Surrogate-model predictions for possibly hypothetical materials (not calculations):

Crystal  Method  n-type Schottky barrier [eV]
Hf (0001)/brookite-type TiO₂ (001)  ML-r2SCAN+rVV10 with HSE06 band edges  0.24
W (110)/NaCl (110)  ML-r2SCAN+rVV10 with HSE06 band edges  2.11
Pt₃Sn (111)/Sr-terminated SrZrO₃ (101)  ML-r2SCAN+rVV10 with HSE06 band edges  2.29
Mo (110)/MgAl₂O₄ (001)  ML-r2SCAN+rVV10 with HSE06 band edges  2.84
Re(0001) on Y2Si2O7(110) (thortveitite structure)  ML-r2SCAN+rVV10 with HSE06 band edges  2.33
Zr (0001)/LaScO₃ (010)  ML-r2SCAN+rVV10 with HSE06 band edges  1.85
Re (0001)/K-terminated KMgF₃ (001)  ML-r2SCAN+rVV10 with HSE06 band edges  5.76
Y (0001)/NaF (001)  ML-r2SCAN+rVV10 with HSE06 band edges  1.59
Sn (100)/BiOCl (001)  ML-r2SCAN+rVV10 with HSE06 band edges  -0.08
Nb (110)/MgO (110)  ML-r2SCAN+rVV10 with HSE06 band edges  2.41
Sn(100) on WO3(010) (monoclinic tungsten trioxide structure)  ML-r2SCAN+rVV10 with HSE06 band edges  0.01
CuAu (101)/BaWO₄ (101)  ML-r2SCAN+rVV10 with HSE06 band edges  3.14